amorphous Si<sub>0.83</sub>Ge<sub>0.17</sub>O<sub>0.21</sub>N<sub>1.19</sub> was studied in ML-r2SCAN with HSE06's shift (remark: a learned potential made the glass; this method failed a lab check), where its refractive index at 633 nm equals 2.005.
Within ML-r2SCAN with HSE06's shift, amorphous Al<sub>0.72</sub>Si<sub>0.28</sub>O<sub>1.15</sub>N<sub>0.33</sub> (remark: a learned potential made the glass; this method failed a lab check) is found to have a refractive index at 633 nm of 1.732.